These calculated values have been blurred a little, so none is exact

According to approximate HSE06, the Ti_Hf-Zr_Hf pair in monoclinic HfO2 has a neutral-state association energy of -0.34 eV.
At the approximate HSE06 level, the P-on-Si substitution adjacent to the Si monovacancy in β-Si3N4 (remark: P_Si–v_Si can rearrange into a lower defect; v_Si can rearrange into a lower defect) shows a Fermi-level-dependent binding energy at mid-gap of 2.29 eV.
At the approximate r2SCAN level, substitutional In on the Zn sublattice diffusing with a Zn vacancy with charge -1 in ZnSe (zinc-blende) shows a hopping barrier for long-range diffusion (in all three dimensions) of 1.25 eV.
At the approximate HSE06 level, a complex of Ca in place of one Ga atom and Mg on the Ga site in beta-Ga2O3 (C2/m) shows a binding energy of the neutral pair of 0.34 eV.
At the approximate r2SCAN level, vacancy-mediated zirconium diffusion in TiN (Fm-3m) (rock-salt, on Ti's site, paired with a vacancy of Ti) shows a kinetic barrier to long-range diffusion (in all three dimensions) of 4.32 eV.
According to approximate HSE06, substitutional magnesium on the gallium sublattice paired with interstitial lithium in wurtzite GaN has an energy released by the reaction Mg_Ga(-1) + Li_i(+1) → Mg_Ga–Li_i(0) of 0.36 eV.
At the approximate HSE06 level, vanadium migration by the interstitial mechanism in ZnS (F-43m) (zinc-blende, charge +2, unpaired electrons: 3) (remark: By the program's test, r2SCAN's top is a crossing of two electronic states, and not a smooth saddle) shows an energy barrier for three-dimensional migration of 1.97 eV.
At the approximate r2SCAN level, the interstitial As atom [+3] in LaAlO3 (rhombohedral) (remark: At the highest saddle the closed shell isn't the lowest electronic state) shows an energy barrier for diffusion (excluding formation) (in all three dimensions) of 1.31 eV.